Within ML-DFT (r2SCAN), CLa2SnSr (P4/mmm) is found to have a DOS(EF) (with SOC) of 0.209 per eV per atom.

Bi2Mg9Se6 (I213) was studied in ML-r2SCAN+rVV10, where its magnetization M equals 0.000 μ_B/atom.